Estimates, from a fitted model

compound | ML-estimated energy gap [electron-volts]
ZnCr0.07Sb1.93Te4: 0.51
Ca0.22Pb0.78S: 1.2
La0.99Ce0.01I3: 3.3
Dy3Mg0.45Ca0.05SiS7: 2.7
K0.4Rb0.6Cl: 8.2
CuCe2SbSe5 (Ima2): 1.1
Br2C2H6OSe: 3.3
ZrS0.8Se0.2O: 2.9
Yb0.37Ho0.63VO4: 3.6
Ba2.95Gd1.05Bi3: 0.17
Li1.95Na0.05EuGeS4: 2.5
KLaGeSe4: 2.5
Mg0.93Zn1.6176Co0.4044Ga0.048O3: 3.4
Nd0.25Gd0.75AlO3: 6.8
zinc monoiodide: 3.4
Cd2Rb8SBr16: 2.9